Estimates only: a machine-learned model predicted what each named method would give, and no value below is a calculation or measurement. Some random noise has been added.

For the relaxed separation energy per unit area for the Hf(0001)/Mo-ended Mo3Si(110) (A15 structure) junction incorporating an amount of F equivalent to 0.45 ML (remark: not checked against measurements), the ML-estimated r2SCAN value is 2.64 J/m².
For NiAl(110) in contact with TiB(101) (FeB structure) across an interface containing 1.0e15 atoms/cm² of H (remark: this method has passed no lab check, and failed one on pairs that react), the relaxed separation work expected from ML-estimated r2SCAN+rVV10 is 1.49 J/m².
Here the neutral complex binding energy for a complex of substitutional Bi and a single Cr interstitial at nearest-neighbour separation in Ge is given by ML-estimated HSE06 as 0.3 eV.
The ML-estimated r2SCAN result for the segregation energy (best interface site versus semiconductor bulk, negative values favour pile-up) of S occupying one Si site at the junction of NiSi and SiGe(110) (remark: an idealized interface) is -2.5 eV.
For HfSiO4 (I41/amd) containing a vacant Si site and Cu on the Hf sublattice as nearest neighbours, the defect-pair binding energy (all species neutral, positive for attraction) expected from ML-estimated HSE06 is about -0.07 eV.
Method: ML-estimated HSE06; property: total binding energy (energy released on assembling the neutral cluster from isolated neutral defects); structure: a vacancy decorated with three In and one Sn on adjacent substitutional sites in germanium; value: 3.9 eV.
ML-estimated r2SCAN+rVV10 predicts the interfacial work of separation (both surfaces relaxed, impurity retained by the one that binds it more strongly) for the interface between Fe(110) and ZrO2(001) (baddeleyite structure) containing F at 13.0 atoms per nm² (remark: this method failed a lab check: a work of adhesion's change between two substrates) to be about 1.4 J/m².
Using ML-estimated HSE06, we find that the binding energy of the added interstitial for a vacancy with three Sb on neighbouring lattice sites in Si with Na at an interstitial site attached (remark: all defects neutral) is about 1.92 eV.
If ML-estimated r2SCAN is used for substitutional In on the Si site at an interface site in the TiPt3/Si(111) stack (remark: an idealized interface), the resulting best-site segregation energy is about -0.8 eV.
Entry for Pb(001) on MnP-type NiSi(011) with 4.5 atoms/nm² of N between them (remark: this method has passed no lab check, and failed one on pairs that react): ML-estimated r2SCAN+rVV10 relaxed work of adhesion = about 1.3 J/m2.
Applied to the dopant-decorated vacancy Be3V in Si after capturing a single Ta interstitial, ML-estimated HSE06 gives the neutral-interstitial binding energy as 2.6 eV.
The dopant segregation energy (positive if the dopant prefers the semiconductor interior to every interface site) obtained with ML-estimated r2SCAN for a single Cl interstitial at the interface that Si(001) forms with amorphous Ta0.9Nb0.1O2.5 (remark: an idealized interface; a learned potential made the glass) is -2.6 eV.
